Machine-learning estimates, not calculations

## Cu(001) on an In2O3(0001) (corundum structure) substrate
ML-r²SCAN+rVV10 results
remark: this method failed a lab check: a work of adhesion's change between two substrates
work of separation: 1.42 J m⁻²